cubic ZrB₁₂ (110)/cubic AlAs (110) stack by ML-r²SCAN+rVV10 (remark: this method failed a lab check) => work per unit area to separate the interface into two free surfaces 1.99 J/m^2
cubic NaCl (110)/orthorhombic Ti₃B₄ (001) stack by ML-r²SCAN+rVV10 (remark: this method failed a lab check) => work per unit area to separate the interface into two free surfaces 0.80 J/m^2
trigonal La₂O₃ (0001)/PbFCl-type NdOCl (001) stack by ML-r²SCAN+rVV10 (remark: this method failed a lab check) => work per unit area to separate the interface into two free surfaces 0.63 J/m^2
hexagonal Nb₅N₆ (0001)/rhombohedral Bi₂Te₂Se (0001) stack by ML-r²SCAN+rVV10 (remark: this method failed a lab check) => work per unit area to separate the interface into two free surfaces 1.27 J/m^2
β-MoTe₂ (001)/tetragonal Ga₂AsP (100) [zincblende (110)] stack by ML-r²SCAN+rVV10 (remark: this method failed a lab check) => work per unit area to separate the interface into two free surfaces 0.28 J/m^2
tetragonal LaOBr (001)/C-type Lu₂O₃ (110) stack by ML-r²SCAN+rVV10 (remark: this method failed a lab check) => work per unit area to separate the interface into two free surfaces 0.39 J/m^2
orthorhombic CaAg (001)/TaN (10-10) (P-6m2) stack by ML-r²SCAN+rVV10 (remark: this method failed a lab check) => work per unit area to separate the interface into two free surfaces 1.81 J/m^2
rhombohedral Ga₂O₃ (10-11)/cubic SnF₃ (100) stack by ML-r²SCAN+rVV10 (remark: this method failed a lab check) => work per unit area to separate the interface into two free surfaces 0.94 J/m^2
cubic GaSb (111)A/rock-salt MgO (100) stack by ML-r²SCAN+rVV10 (remark: this method failed a lab check) => work per unit area to separate the interface into two free surfaces 0.53 J/m^2
tetragonal AgAuF₄ (112)/cubic ZrN (100) stack, fit 2 by ML-r²SCAN+rVV10 (remark: this method failed a lab check) => work per unit area to separate the interface into two free surfaces 4.01 J/m^2
orthorhombic BaAg₂ (112)/orthorhombic MoO₃ (100) stack by ML-r²SCAN+rVV10 (remark: this method failed a lab check) => work per unit area to separate the interface into two free surfaces 1.94 J/m^2
cubic GaAs (110)/orthorhombic Ca₃VN₃ (100) stack by ML-r²SCAN+rVV10 (remark: this method failed a lab check) => work per unit area to separate the interface into two free surfaces 0.82 J/m^2